ML-HSE06 predicts that the (101) surface plane of Rb2KPdO2 (Pnnm, no. 58) (from the bulk band edges) has an E_vac − E_VBM of 2.39 eV.
ML-r²SCAN+U predicts that the (100) surface plane of FeIn(NbO4)2 (I-4m2, no. 119) (from the bulk band edges) has an E_vac − E_VBM of 7.68 eV.
ML-HSE06 predicts that the (101) surface plane of CsNa2BN2 (I4/mmm, no. 139) (from the bulk band edges) has an E_vac − E_VBM of 2.30 eV.
ML-r²SCAN predicts that the (11-1) surface plane of Na2ZrO3 (C2/c, no. 15) (from the bulk band edges) has an E_vac − E_VBM of 5.26 eV.
ML-r²SCAN predicts that the (001) surface plane of KNb3O8 (P21/c, no. 14) (from the bulk band edges) has an E_vac − E_VBM of 7.49 eV.
ML-HSE06 predicts that the (110) surface of Nb2O5 (Pmmn) (from the bulk band edges) has an E_vac − E_VBM of 7.51 eV.
ML-HSE06 gives the (001) surface of La2FePtO6 (P-1) (from the bulk band edges) an E_vac − E_VBM of 4.35 eV.
ML-r²SCAN predicts that the (11-1) surface of Mg8Cd3ZnS12 (P1) (from the bulk band edges) has an E_vac − E_VBM of 6.60 eV.
ML-HSE06 gives the (11-2) surface plane of ZnIn4O7 (C2/c, no. 15) (from the bulk band edges) an E_vac − E_VBM of 7.54 eV.
ML-r²SCAN+rVV10 predicts that the (100) surface of Na2CeUTe4 (P2/m) (from the bulk band edges) has an E_vac − E_VBM of 3.46 eV.
ML-HSE06 predicts that the (20-1) surface of LiPrO2 (P21/c) (from the bulk band edges) (remark: 4f levels left out) has an E_vac − E_VBM of 5.56 eV.
ML-HSE06 gives the (110) surface of YScN2 (P4/mmm) (from the bulk band edges) an E_vac − E_VBM of 3.69 eV.
ML-HSE06 predicts that the (30-31) surface plane of Sr2CuAgSb2 (P-6m2, no. 187) (from the bulk band edges) has an E_vac − E_VBM of 3.14 eV.
ML-HSE06 gives the (10-14) surface plane of BaGa2O(LaO3)2 (R32, no. 155) (from the bulk band edges) an E_vac − E_VBM of 6.32 eV.
ML-r²SCAN predicts that the (211) surface plane of CaO (Fm-3m, no. 225) (from the bulk band edges) has an E_vac − E_VBM of 4.29 eV.
ML-r²SCAN predicts that the (100) surface plane of Na2PtO3 (Cmc21, no. 36) (from the bulk band edges) has an E_vac − E_VBM of 3.12 eV.